Estimates for ideal, clean interfaces

## Zr(10-11) (P63/mmc) covered by Pt2Ge(11-21) (P-62m)
ML-predicted r²SCAN+rVV10 results
work of separation W_sep: 4.4 J m-2